Crystal  Space group  System  Theory  Remark  Result
orthorhombic CsO₄Re  -  -  ML-hybrid DFT (HSE06)  -  electronic dielectric constant 2.49
PbHfO₃/PbZr₀.₅Hf₀.₅O₃ (substrate: PbZr₀.₅Hf₀.₅O₃(001))  -  -  an ML model of a dielectric-dependent hybrid + SOC  this method failed a lab check  CBO (second layer − the first layer) 0.06 eV
triclinic Al₈Cl₄₈CsRb₇  P1  -  ML-r²SCAN+rVV10  -  compression modulus 10.4 GPa
amorphous Ni72Nb23Ba5 oxide  -  -  ML-r²SCAN+rVV10  a learned potential made the glass  ρ 5.38 g/cm^3
BaSrCaIn  R3m  -  ML-r²SCAN+rVV10  -  free-carrier plasma frequency 1.75 eV
Si₀.₄₈Y₀.₂₅Mg₀.₁₈Sc₀.₀₉O₁.₆₅ glass  -  -  an ML model of a learned potential  -  ρ 3.37 g/cm^3
AgNbO3/KTaO3 on SrTiO3(001)  -  -  an ML model of a dielectric-dependent hybrid + SOC  this method failed a lab check  CBO (second layer − the first layer) 0.61 eV
gallium aluminum yttrium oxynitride glass (Al/(Ga+Al+Y) = 0.24, Y/(Ga+Al+Y) = 0.23, N/(N+O) = 0.35)  -  -  ML-r²SCAN+rVV10  a learned potential made the glass  ρ 4.77 g/cm^3
(211) tetragonal BeSb₂Si surface  I4̄2d  -  ML-r²SCAN+rVV10  -  ionization potential 4.87 eV
monoclinic As₂Fr₃O₃PaS₆  P2₁/c  -  ML-r²SCAN+rVV10  -  m_e* 22.3 m₀
orthorhombic Al₂KN₁₈Si₈Ta₅  Cmcm  -  ML-DFT (r2SCAN)  -  enthalpy of formation -1.30 eV/atom
SrZr₀.₅Sn₀.₅O₃/Sr₀.₅Pb₀.₅HfO₃ (substrate: KNbO₃(001))  -  -  an ML model of a dielectric-dependent hybrid + SOC  this method failed a lab check  VBO (first layer − the second layer) -1.36 eV
CsTbZnSe3  Cmcm  Er on Tb's site, in the growth that favours it most  ML-r²SCAN+rVV10 with HSE06 band edges  further charges may be stable  formation energy (E_F = E_g/2) -0.04 eV
InHf3S6  P-31m  -  ML-r²SCAN+rVV10  -  predicted bandgap 0.00 eV
GaAs₀.₃₁₂₅P₀.₆₈₇₅/AlAs (substrate: GaP(001))  -  -  ML-HSE06 + SOC  this method failed a lab check  CBO (second layer − the first layer) -0.54 eV
non-crystalline W₀.₅Fe₀.₂₇P₀.₁₃Hf₀.₁  -  -  ML-DFT (r2SCAN)  a learned potential made the glass; the modulus is about 15% above a fully relaxed glass's  Young's modulus (Y) 182 GPa
monoclinic Cu₂O₉Ti₄  C2/m  -  ML-r²SCAN+U  -  enthalpy of formation -2.72 eV/atom
Si₀.₄₇La₀.₄₃Ti₀.₁O₁.₇₈ glass  -  -  an ML model of a learned potential  -  ρ 4.35 g/cm^3
(100) tetragonal Ag₂AsCuSe₄ surface  I4̄  -  ML-DFT (r2SCAN)  -  E_surf 0.33 J/m²
(101̄0) hexagonal Ba₃Ge₄Se surface  P6₃mc  -  ML-DFT (r2SCAN)  -  E_surf 0.46 J/m²
AgScV2Te4  P21/m  (210) surface, from the bulk band edges  ML-DFT (r2SCAN)  -  ionization potential 4.61 eV
rhombohedral Lu₃NdO₁₄Ti₄  R32  -  ML-hybrid DFT (HSE06)  4f levels left out  predicted bandgap 4.59 eV
trigonal CoGaRh₂Sc₄  P3m1  -  ML-DFT (r2SCAN)  -  predicted bandgap 0.00 eV
Ba3Mg2Sn2GePd  P21  -  ML-DFT (r2SCAN)  -  enthalpy of formation -0.67 eV/atom